Machine-learning estimates, not calculations

surrogate r²SCAN+rVV10 gives a Li2CeP2(0001)/Cu2HgSiTe4(110) junction a work of separation of 0.63 J/m².